Estimates for ideal, clean interfaces

When Fm-3m HfN(100) on an I4/mmm WSi2(001) substrate is calculated with ML-r2SCAN+rVV10, the work of separation is 3.07 J/m^2. We ran ML-r2SCAN+rVV10 on Ir(111) on CaO(110) (rock salt structure) (remark: this method failed a lab check: a work of adhesion's change between two substrates) and found that its work of separation is 1.67 J/m^2. When Pm-3n Nb3Te(111) on a R-3 SbI3(0001) substrate is calculated with ML-r2SCAN+rVV10 (remark: this method failed a lab check: work of separation), the work of separation is 1.56 J/m^2. We ran ML-r2SCAN+rVV10 on I4/mmm Pt2Si(100) on a Fddd RuGa2(001) substrate (remark: this method failed a lab check: work of separation) and found that its work of separation is 3.17 J/m^2. When Ibam Ti6Ge5(010) on a Fm-3m Cs2TeBr6(100) substrate is calculated with ML-r2SCAN+rVV10 (remark: this method failed a lab check: work of separation), the work of separation is 0.43 J/m^2. We ran ML-r2SCAN+rVV10 on C2/m AlNbO4(20-1) on a Pnma TlF3(010) substrate and found that its work of separation is 0.88 J/m^2. When F-43m ZnSe(111)B on a P6_322 BaAl2O4(0001) substrate is calculated with ML-r2SCAN+rVV10, the work of separation is 1.21 J/m^2. We ran ML-r2SCAN+rVV10 on Fm-3m Fe3Si(111) on a Pmmn Ag3Sn(100) substrate and found that its work of separation is 2.44 J/m^2. We ran ML-r2SCAN+rVV10 on Fm-3m Al(100) on a P-6m2 ZrTe(11-20) substrate and found that its work of separation is 1.49 J/m^2. When Cmcm InPO4(011) on Pbcn Rh2O3(100) is calculated with ML-r2SCAN+rVV10, the work of separation is 1.45 J/m^2. We ran ML-r2SCAN+rVV10 on Pm-3m Sc3InN(110) on an I-42d AgAlTe2(103) substrate (remark: this method failed a lab check: work of separation) and found that its work of separation is 1.86 J/m^2. We ran ML-r2SCAN+rVV10 on P-43m Cu3NbS4(110) on Fm-3m Cs2PbCl6(110) and found that its work of separation is 0.68 J/m^2. We ran ML-r2SCAN+rVV10 on Pm-3n W(100) on Fm-3m Ir(111) and found that its work of separation is 6.15 J/m^2. We ran ML-r2SCAN+rVV10 on I-42d CuGaTe2(110) on a Fm-3m SnF3(110) substrate and found that its work of separation is 0.41 J/m^2. When I4/mcm V5Si3(100) on a Fm-3m TbAs(100) substrate is calculated with ML-r2SCAN+rVV10, the work of separation is 2.55 J/m^2. We ran ML-r2SCAN+rVV10 on P-4m2 AlGaAs2(112) [zincblende (110)] on a P4_2/mnm SnO2(100) substrate and found that its work of separation is 1.01 J/m^2. When P63/mmc Ti(10-10) on P63/mmc Mg(0001) is calculated with ML-r2SCAN+rVV10, the work of separation is 2.38 J/m^2. We ran ML-r2SCAN+rVV10 on Sn(100) bonded to Al-terminated Ti3AlC2(0001) (remark: this method has passed no lab check, and failed one on pairs that react) and found that its work of separation is 1.53 J/m^2. When Fm-3m YP(100) on Fm-3m LuS(100) is calculated with ML-r2SCAN+rVV10, the work of separation is 0.82 J/m^2. We ran ML-r2SCAN+rVV10 on P-3m1 SrMg2Sb2(10-11) on Fm-3m CaTe(100) and found that its work of separation is 0.67 J/m^2. We ran ML-r2SCAN+rVV10 on P-3m1 SrZn2As2(10-11) on I-42d CuGaSe2(101) and found that its work of separation is 0.61 J/m^2. We ran ML-r2SCAN+rVV10 on P63/mmc Ti(10-10) on I4/mmm WSi2(101) and found that its work of separation is 4.46 J/m^2. We ran ML-r2SCAN+rVV10 on P4_2/mnm RuO2(110) on a P4/mmm TiAl(110) substrate and found that its work of separation is 4.97 J/m^2. When Pm-3m PrCd(111) on P63/mmc MnAs(10-10) is calculated with ML-r2SCAN+rVV10, the work of separation is 2.07 J/m^2.